* Ni$_{3}$Mg$_{4}$Ca$_{2}$Cl$_{18}$ (P4$_{2}$/mnm): ML-r2SCAN magnetic energy difference ΔE = E$_{other}$ − E$_{FM}$ (lowest-energy other order) -2 meV per magnetic atom